About these data: all values are estimated by a machine-learned model of the named method and are neither calculated nor measured. Some random noise has been added.

[ML-predicted r2SCAN] The interfacial segregation energy for C at an interstitial site at the Si(001) face beneath a layer of Ir (remark: an idealized interface) is -2.35 eV.
If ML-predicted r2SCAN is used for the W/Si(110) heterointerface hosting the S_i defect (remark: an idealized interface), the resulting bulk-to-interface segregation energy is about -2.21 eV.
Modelling the Pd_i defect where IrO2 (rutile type) meets Si(111) (remark: an idealized interface) with ML-predicted r2SCAN, one finds that the best-site segregation energy is about -0.82 eV.
For substitutional C on the Si site at the amorphous Ta0.8B0.2O2.3/Si3Ge(001) interface (remark: an idealized interface; a learned potential made the glass), the ML-predicted r2SCAN interface segregation energy is about -0.69 eV.
Question: For interstitial Ti at the buried interface of amorphous Al0.7Ca0.3O1.35-covered SiGe3(001) (remark: an idealized interface; a learned potential made the glass), what is the segregation energy (dopant energy at the best interface site minus that inside the semiconductor) in ML-predicted r2SCAN? Answer: -5.0 eV.
Estimated interface segregation energy (referenced to the dopant inside the semiconductor, negative if the best interface site attracts it) for a single P atom replacing Si at the interface of Hf5Ge3 on Si(110) (remark: an idealized interface) (ML-predicted r2SCAN): about -1.3 eV.
In this work, the segregation energy (energy change on moving the dopant from inside the semiconductor to its most stable interface site) for interstitial Mo at the boundary between Si(110) and a film of RhSi (remark: an idealized interface) at the ML-predicted r2SCAN level is -2.6 eV.
ML-predicted r2SCAN predicts the interface segregation energy (lowest-energy interface site minus semiconductor bulk site) for one Ti atom in an interstitial position sitting between the Gd3Si5 film and the SiGe(110) surface (remark: an idealized interface) to be -2.2 eV.
Within ML-predicted r2SCAN, the solute segregation energy (energy with the dopant at its preferred interface site less that with it in the semiconductor) for Sb substituting for Si at the interface of PdTe (relaxed from COD 1538227) on SiGe(001) (remark: an idealized interface) comes to -0.9 eV.
For the segregation energy (negative when the best interface site is more stable than a site inside the semiconductor) for substitutional Sb where NiSi2 (fluorite type) meets Ge(111) (remark: an idealized interface), the ML-predicted r2SCAN value is -1.0 eV.
The table lists the ML-predicted r2SCAN segregation energy (energy change on moving the dopant from inside the semiconductor to its most stable interface site) for the PdSi (MnP type)/Ge(001) heterointerface hosting a single Al interstitial (remark: an idealized interface) as -3.05 eV.
Property: solute segregation energy (energy with the dopant at its preferred interface site less that with it in the semiconductor); system: N at a site normally held by Si at the Au/Si(110) interface (remark: an idealized interface); ML-predicted r2SCAN value: -2.2 eV.
The segregation energy (final minus initial energy as the dopant leaves the semiconductor interior for the best interface site) that ML-predicted r2SCAN assigns to the In_Si substitutional defect at the Si(111) face beneath a layer of NbGe2 (remark: an idealized interface) is about -1.5 eV.
In ML-predicted r2SCAN, the segregation energy (dopant energy at the best interface site minus that inside the semiconductor) associated with Al on the Ge sublattice at the interface between Ir (fcc) and Ge(001) (remark: an idealized interface) is about -1.38 eV.
According to ML-predicted r2SCAN, the dopant segregation energy (best interface site relative to the semiconductor interior, negative if the interface is preferred) for one Ti atom in an interstitial position at the interface of Si(001) with an overlayer of amorphous HfSiO4 (remark: an idealized interface; a learned potential made the glass) equals about -0.5 eV.
Modelling Si occupying one Ge site at the Ge(110) face beneath a layer of RhSi (remark: an idealized interface) with ML-predicted r2SCAN, one finds that the interfacial dopant segregation energy is about -0.42 eV.
Density functional theory with ML-predicted r2SCAN puts the segregation energy (dopant energy at the best interface site minus that inside the semiconductor) for the C-on-Si substitution at an interface site in the LaGe (relaxed from COD 7222537)/Si(001) stack (remark: an idealized interface) at about -0.26 eV.
